Estimated by a model fitted to DFT

surrogate HSE06 hybrid DFT gives a complex of Zn-site Mg and O-site Cl in zincite (ZnO) a pair binding energy (Fermi level in the middle of the gap, isolated defects minus complex) of -0.11 eV.
estimated HSE06 hybrid DFT predicts that Ag on Zn's site next to Fe on Zn's site in zinc-blende ZnS (F-43m) has a pair binding energy (neutral pair from neutral constituents, isolated defects minus complex) of 0.47 eV.
ML-predicted HSE06 hybrid DFT gives Al on Ga's site next to Nb on Ga's site in zinc-blende GaSb (F-43m) a pair binding energy ((Al<sub>Ga</sub>-Nb<sub>Ga</sub>)<sup>×</sup> formed from Al<sub>Ga</sub><sup>×</sup> + Nb<sub>Ga</sub><sup>×</sup>, isolated defects minus complex) of 0.01 eV.
estimated HSE06 hybrid DFT predicts that a complex of an interstitial C atom and Zr-site Si in ordered Hf<sub>0.5</sub>Zr<sub>0.5</sub>O<sub>2</sub> (Pc) (compositionally ordered alloy) has a pair binding energy ((Si<sub>Zr</sub>-C<sub>i</sub>)<sup>••••</sup> formed from Si<sub>Zr</sub><sup>×</sup> + C<sub>i</sub><sup>••••</sup>, isolated defects minus complex) of 2.11 eV.
surrogate HSE06 hybrid DFT gives a complex of a vacant Ga site and Ga-site Lu in hexagonal GaN a pair binding energy ((Lu<sub>Ga</sub>-Va<sub>Ga</sub>)′′′ formed from Lu<sub>Ga</sub><sup>×</sup> + Va<sub>Ga</sub>′′′, isolated defects minus complex) of 0.51 eV.
ML-HSE06 hybrid DFT predicts that a complex of In-site Sn and Zn-site La in ZnGaInO<sub>4</sub> (P2/m) (compositionally ordered alloy) has a pair binding energy ((La<sub>Zn</sub>-Sn<sub>In</sub>)<sup>••</sup> formed from La<sub>Zn</sub><sup>•</sup> + Sn<sub>In</sub><sup>•</sup>, isolated defects minus complex) of -0.23 eV.
ML-HSE06 hybrid DFT gives a complex of an interstitial H atom and a Te substitutional in diamond-cubic Ge (Fd-3m) a pair binding energy (neutral pair from neutral constituents, isolated defects minus complex) of 1.82 eV.
ML-HSE06 hybrid DFT gives a complex of an interstitial F atom and W-site Zn in 2H-WSe<sub>2</sub> (P6<sub>3</sub>/mmc) a pair binding energy (neutral pair from neutral constituents, isolated defects minus complex) of 0.52 eV.
estimated HSE06 hybrid DFT gives Be on Al's site next to Ga on Al's site in zinc-blende AlAs (F-43m) a pair binding energy (Fermi level in the middle of the gap, isolated defects minus complex) of 0.01 eV.
ML-estimated HSE06 hybrid DFT predicts that a vacancy of O next to interstitial F in bixbyite In2O3 (Ia-3) has a pair binding energy ((Va<sub>O</sub>-F<sub>i</sub>)<sup>••</sup> formed from Va<sub>O</sub><sup>••</sup> + F<sub>i</sub><sup>×</sup>, isolated defects minus complex) of 0.67 eV.
surrogate HSE06 hybrid DFT gives a complex of a vacant O site and Hf-site Lu in ferroelectric orthorhombic HfO<sub>2</sub> a pair binding energy (Fermi level in the middle of the gap, isolated defects minus complex) of 0.72 eV.
surrogate HSE06 hybrid DFT gives a complex of an interstitial N atom and Sn-site Re in α-SnO (P4/nmm) a pair binding energy ((Re<sub>Sn</sub>-N<sub>i</sub>)<sup>•</sup> formed from Re<sub>Sn</sub><sup>••</sup> + N<sub>i</sub>′, isolated defects minus complex) of 1.23 eV.
ML-predicted HSE06 hybrid DFT predicts that P on N's site next to interstitial Na in Si2N2O (Cmc21) has a pair binding energy (Fermi level at the valence band maximum, isolated defects minus complex) of -0.65 eV.
estimated HSE06 hybrid DFT predicts that a complex of an interstitial N atom and Hf-site Ta in hafnon (HfSiO<sub>4</sub>) has a pair binding energy ((Ta<sub>Hf</sub>-N<sub>i</sub>)′′ formed from Ta<sub>Hf</sub><sup>×</sup> + N<sub>i</sub>′′, isolated defects minus complex) of 0.93 eV.
ML-HSE06 hybrid DFT predicts that a complex of Sc-site Ta and O-site Cl in cubic Sc<sub>2</sub>O<sub>3</sub> has a pair binding energy ((Cl<sub>O</sub>-Ta<sub>Sc</sub>)′ formed from Cl<sub>O</sub>′ + Ta<sub>Sc</sub><sup>×</sup>, isolated defects minus complex) of 1.15 eV.
ML-HSE06 hybrid DFT predicts that a complex of an interstitial F atom and Be-site Lu in wurtzite BeO has a pair binding energy ((Lu<sub>Be</sub>-F<sub>i</sub>)<sup>×</sup> formed from Lu<sub>Be</sub><sup>•</sup> + F<sub>i</sub>′, isolated defects minus complex) of 1.72 eV.
estimated HSE06 hybrid DFT gives a complex of Al-site Ta and Al-site Mg in w-AlN a pair binding energy (neutral pair from neutral constituents, isolated defects minus complex) of 4.36 eV.
ML-HSE06 hybrid DFT gives Cl on O's site next to Se on O's site in beta-Ga2O3 (C2/m) a pair binding energy (neutral pair from neutral constituents, isolated defects minus complex) of 0.04 eV.
surrogate HSE06 hybrid DFT gives a complex of O-site C and Ge-site Ag in argutite (GeO<sub>2</sub>) a pair binding energy ((Ag<sub>Ge</sub>-C<sub>O</sub>)′′′ formed from Ag<sub>Ge</sub>′′′ + C<sub>O</sub><sup>×</sup>, isolated defects minus complex) of 0.32 eV.
ML-estimated HSE06 hybrid DFT predicts that As on C's site next to interstitial Fe in C (Fd-3m) has a pair binding energy ((As<sub>C</sub>-Fe<sub>i</sub>)′ formed from As<sub>C</sub><sup>×</sup> + Fe<sub>i</sub>′, isolated defects minus complex) of 2.84 eV.
ML-estimated HSE06 hybrid DFT gives Si on La's site next to interstitial Ni in hexagonal La2O3 (P-3m1) a pair binding energy ((Si<sub>La</sub>-Ni<sub>i</sub>)<sup>••</sup> formed from Si<sub>La</sub><sup>•</sup> + Ni<sub>i</sub><sup>•</sup>, isolated defects minus complex) of 0.73 eV.
ML-estimated HSE06 hybrid DFT gives a complex of an interstitial Li atom and Sr-site Ta in tetragonal TiSrO<sub>3</sub> (I4/mcm) a pair binding energy (neutral pair from neutral constituents, isolated defects minus complex) of 0.12 eV.
ML-estimated HSE06 hybrid DFT gives a complex of a vacant Al site and Al-site As in alpha-Al<sub>2</sub>O<sub>3</sub> a pair binding energy ((As<sub>Al</sub>-Va<sub>Al</sub>)<sup>••</sup> formed from As<sub>Al</sub><sup>••</sup> + Va<sub>Al</sub><sup>×</sup>, isolated defects minus complex) of 0.97 eV.
ML-estimated HSE06 hybrid DFT predicts that a complex of an interstitial Li atom and C-site La in 3C-SiC has a pair binding energy (neutral pair from neutral constituents, isolated defects minus complex) of 1.81 eV.